Estimated by a model fitted to DFT

m-HfO2, Sc–N defect pair (Sc_Hf–N_i) / surrogate hybrid DFT (HSE06) / E_bind (Sc_Hf (q = -1) + N_i (q = +3) -> (Sc_Hf–N_i) (q = +2), energy cost of separating the pair) 1.4 eV
fluorite CaF2, Al–C defect pair (Al_Ca–C_i) / ML-estimated hybrid DFT (HSE06) / E_bind (neutral defects, energy cost of separating the pair) 4.2 eV
monoclinic Ga2O3, Mn–Si defect pair (Mn_Ga–Si_Ga) / ML-predicted hybrid DFT (HSE06) / E_bind (Mn_Ga (q = 0) + Si_Ga (q = +1) -> (Mn_Ga–Si_Ga) (q = +1), energy cost of separating the pair) 0.07 eV
Al1 N1, Ga–Na defect pair (Ga_Al–Na_i) / surrogate hybrid DFT (HSE06) / E_bind (Ga_Al (q = 0) + Na_i (q = +1) -> (Ga_Al–Na_i) (q = +1), energy cost of separating the pair) 0.09 eV